Machine-learning estimates, not calculations

{"compound": "zinc-blende SiGe", "space_group": "F-43m", "system": "tin substituting for germanium beside an oxygen atom occupying a silicon site, an ordered alloy", "method": "surrogate HSE06", "equilibrium binding energy at mid-gap [eV]": 0.73}
{"compound": "wurtzite GaN", "system": "single O interstitial adjacent to substitutional Y on the Ga site", "method": "estimated HSE06", "binding energy (positive if they attract) (Fermi level at mid-gap) [eV]": 0.54}
{"compound": "fluorite CaF2", "system": "complex of S substituting for F and an extra, interstitial O atom", "method": "surrogate HSE06", "energy released by the reaction S_F(+3) + O_i(+1) → S_F–O_i(+4) [eV]": 1.57}
{"compound": "4H-SiC", "system": "complex of Mg substituting for Si and S occupying one C site at nearest-neighbour separation", "method": "ML-predicted HSE06", "binding energy (positive if they attract) (Fermi level at the conduction band's bottom) [eV]": 1.74}
{"compound": "β-Si3N4", "system": "Ag on Si's site next to Mg on Si's site", "method": "ML-HSE06", "association energy for Ag_Si(-3) + Mg_Si(-2) → Ag_Si–Mg_Si(-5) [eV]": -2.34}
{"compound": "elemental silicon-I", "system": "interstitial iron adjacent to interstitial vanadium", "method": "ML-predicted HSE06", "binding energy (positive if they attract) (Fe_i(0) + vanadium_i(0) → Fe_i–vanadium_i(0)) [eV]": 0.74}
{"compound": "cubic InP", "space_group": "F-43m", "system": "nearest-neighbour pair of an extra Mn atom between lattice sites and a single Mg atom replacing In", "method": "ML-predicted HSE06", "binding energy with the Fermi level at the conduction band's bottom [eV]": 0.25}
{"compound": "polar orthorhombic HfO2", "system": "As_Hf-V_Hf complex", "method": "ML-HSE06", "binding energy in the neutral charge state [eV]": 2.9}
{"compound": "beta-Ga2O3", "system": "Si on the Ga site paired with a Si atom occupying a Ga site", "method": "surrogate HSE06", "charge-conserving binding energy for Si_Ga(+1) + Si_Ga(+1) → Si_Ga–Si_Ga(+2) [eV]": -0.3}
{"compound": "α-Al2O3", "space_group": "R-3c", "system": "Sb at a site normally held by Al and substitutional Sn on the Al site side by side", "method": "ML-estimated HSE06", "pair binding energy at total charge +3 [eV]": -0.93}
{"compound": "tetragonal SrTiO3", "system": "V_O defect and Hf on the Sr sublattice side by side", "method": "ML-predicted HSE06", "binding energy associated with Hf_Sr(0) + v_O(+2) → Hf_Sr–v_O(+2) [eV]": 0.1}
{"compound": "cubic In2O3", "system": "first-neighbour pair formed by substitutional Ca on the In site and substitutional Fe on the In site", "method": "estimated HSE06", "pair binding energy at total charge -1 [eV]": 0.11}